At the ML-r2SCAN and r2SCAN+rVV10 level, CdRb2GeTe4 (I-42m) shows an electronic dielectric constant of 6.56. According to ML-r2SCAN and r2SCAN+rVV10, Hg4MnTe5 (I-4) has an electronic dielectric constant of 12.5. At the ML-HSEsol level, BeSi2Ag2Te5S (Pm) shows an electronic dielectric constant of 7.91. According to ML-HSE06, Bi2AsS2 (P-1) has an electronic dielectric constant of 13.5. According to ML-r2SCAN and r2SCAN+rVV10, SnScSbS5 (P-1) has an electronic dielectric constant of 8.5. At the ML-HSE06 level, Zr2NiNaF11 (C2/m) shows an electronic dielectric constant of 2.16. According to ML-r2SCAN and r2SCAN+rVV10, AlInCdTe3S (P1) has an electronic dielectric constant of 7.26. According to ML-r2SCANh, NbBa3K3SO7 (P-1) has an electronic dielectric constant of 3.32.